## Ca$_2$PdGe (P2$_1$/m)
ML-r²SCAN results
product of resistivity and electron mean free path along the most favourable axis: 31 ×10⁻¹⁶ Ω m²

## Y$_2$RuGa$_3$ (P6$_3$/mmc)
ML-r²SCAN results
product of resistivity and electron mean free path along the most favourable axis: 23 ×10⁻¹⁶ Ω m²